Learned estimates of DFT results for materials that may not exist (not simulated directly).

ML-DFT-r2SCAN run on Al (space group I41/amd), dilute Ge solute finished: solution energy referenced to the solute's elemental chemical potential = 0.6 eV
ML-r²SCAN with HSE06 band edges run on barium indium oxide (Ba₈In₈O₁₉) (space group Cm), B_O center, defect formation energy minimized over growth conditions (remark: further charges may be stable) finished: formation energy ΔE_f with the Fermi level at the center of the bandgap = 4.0 eV
ML-r²SCAN+rVV10 with HSE06 band edges run on hexagonal PbI₂(0001) [4H polytype]/antifluorite Na₂Te(110) interface finished: VBO (film relative to the substrate) = -1.4 eV
ML-DFT-r2SCAN run on Hf-Ni compound HfNi₃ (space group P6₃/mmc), pair of Ni_Hf and Hf_Ni antisite defects, charge: 0 finished: site-exchange energy for two neighboring atoms = 3.6 eV
ML-DFT-r2SCAN run on CsHgAlSe3 (space group C2/c) finished: mean κ_lat at 300 K with no phonon–isotope scattering (r2SCAN phonon BTE) = 0.4 W/(m·K)
ML-DFT-HSE06 run on ULa₂Cs₂SbI₄O₇ (space group C2/c) finished: estimated band-gap energy = 2.9 eV
ML-DFT-r2SCAN run on La-Pd-Pt-In compound LaPdPtIn (space group P4/mmm) finished: E_f = -0.8 eV/atom
ML-r²SCAN+rVV10 run on Cs2BeSnTe4 (space group Fddd), at 300 K finished: lattice thermal conductivity κ_pure of isotopically pure material = 0.4 W/(m·K)